Estimates, from a fitted model

# ML-estimated work function φ [electron volts]
PrB5.5765O0.2935 | 3.09
Tl<sub>2</sub>SeI<sub>6</sub> (Fm-3m) | 5.32
TlZn<sub>3</sub>BiSe<sub>5</sub> | 5.08
CeB<sub>5.58</sub>Te<sub>0.62</sub> | 3.36
Ag2Pd17 | 5.12
TlBi<sub>0.83</sub>Sb<sub>0.17</sub>Te<sub>2</sub> | 4.76
Rh<sub>7</sub>O | 5.15
SePt6 | 5.49